| formula | symmetry | system | method | remark | result |
|---|---|---|---|---|---|
| Ti4Si5 | P2_1/m | Ti_Si + Si_Ti antisite pair, charge: 0 | ML-r²SCAN | - | E_f (close antisite pair) 2.9 eV |
| ScZn/β-Ga2O3(001) | - | - | ML-r²SCAN with HSE06 band edges | this method failed a lab check | n-type SBH -0.1 eV |
| Co3Ag on amorphous HfO2 | - | - | ML-r²SCAN | a learned potential made the glass | rigid work of separation 0.8 J/m2 |
| ScPSe | Pnma | - | ML-r²SCAN | - | hole mass 0.6 m_e |
| Ag12Pd3W6Se4S20 | I-42m | - | ML-r²SCAN | - | predicted band gap 0.9 eV |
| In0.5625Al0.0625Ga0.375As/In0.25Al0.125Ga0.625P heterostructure grown on InP(001) | - | - | ML-HSE06 with spin–orbit coupling | this method failed a lab check | valence band offset of In0.5625Al0.0625Ga0.375As with respect to In0.25Al0.125Ga0.625P 0.2 eV |
| Ba3Sn2 | R-3 | - | ML-HSE06 | - | predicted band gap 0.3 eV |
| Al2MgGeO6 | P2_1/c | - | ML-PBE0 | - | predicted band gap 6.6 eV |
| amorphous Fe0.58Zr0.19P0.14Hf0.09 | - | - | ML-r²SCAN | a learned potential made the glass | formation energy per atom (E_form) -0.3 eV/atom |
| NaZr2Se4 | Imm2 | - | ML-r²SCAN, from the Fermi surface | - | direction-averaged plasma frequency 2.6 eV |
| Na2LuYFe2H12 | F-43m | temperature: 300 | ML-r²SCAN | - | Tr(κL)/3 of the isotopically pure material at 300 K (BTE, r2SCAN functional) 5 W/(m·K) |
| Nb3Au2/CdZnTe2(110) | - | - | ML-r²SCAN | - | interfacial energy γ 0.9 J/m2 |
| Ru | P6_3/mmc | isolated Sr impurity | ML-r²SCAN | - | ΔH_sol (elemental solute reference) 4.8 eV |
| PtSe2 monolayer supported on AuAl2(111) | - | - | ML-r²SCAN+rVV10 with HSE06 band edges | this method failed a lab check | n-type SBH 0.9 eV |
| C19H14Ge4SrS | I4/mmm | - | ML-r²SCAN+rVV10 | - | hole mass 2.4 m_e |
| Sc4As2HgS | P2/m | - | ML-r²SCAN | - | shear modulus 48 GPa |